Calculated results with some random noise added

crystal  space group  case  functional  remark  result
β-Ga2O3  -  Be_Ga-Zn_Ga pair  approximate HSE06  the host may rearrange around Be_Ga–Zn_Ga(+2); the host may rearrange around Be_Ga–Zn_Ga(+1)  E_C − ε(+2/+1) 4.09 eV
HfZrO4  Pc  C at a site normally held by O with Sr substituting for Hf as its nearest neighbour, an ordered alloy  approximate HSE06  C_O–Sr_Hf(+4) may not be converged; the host may rearrange around C_O–Sr_Hf(+2)  depth of the +4/+2 level below the CBM 2.17 eV
4H-SiC  -  Cl on C's site next to a vacancy of C  approximate HSE06  Cl_C–v_C(+4) may not be converged  transition level below conduction band (+4/+3) 2.76 eV
bixbyite Sc2O3  -  one F atom in place of a host O atom in the first coordination shell of the Si_Sc substitutional defect  approximate HSE06  -  E_C − ε(0/-2) 0.69 eV
α-quartz SiO2  -  B_Si-P_Si pair  approximate HSE06  the host may rearrange around B_Si–P_Si(-2)  transition level below conduction band (0/-2) 0.97 eV
wurtzite GaN  -  lithium atom occupying a gallium site beside a boron atom occupying a gallium site  approximate HSE06  -  distance of the 0/-1 level below the conduction band 2.72 eV
β-Si3N4  -  O atom occupying a N site beside substitutional C on the N sublattice  approximate HSE06  -  energy of the +2/+1 transition below the conduction band bottom 5.45 eV
zinc-blende InP  F-43m  O on the P site next to O at a P site  approximate HSE06  -  distance of the +2/0 level below the conduction band 0.46 eV
α-Al2O3  R-3c  F-on-O substitution immediately neighbouring the Mg_Al substitutional defect  approximate HSE06  -  0/-2 level below the conduction band minimum 0.24 eV
monoclinic ZrO2  -  Cl atom occupying an O site  approximate HSE06  -  E_C − ε(+1/0) 0.24 eV
monoclinic HfO2  P21/c  substitutional Al on the Hf sublattice paired with a N_O substitution  approximate HSE06  -  E_C − ε(+3/+2) 4.4 eV
wurtzite AlN  -  complex of a C_N substitution and a Ga_Al substitution  approximate HSE06  C_N–Ga_Al(+5) may not be converged  +5/+1 thermodynamic level below the CBM 5.75 eV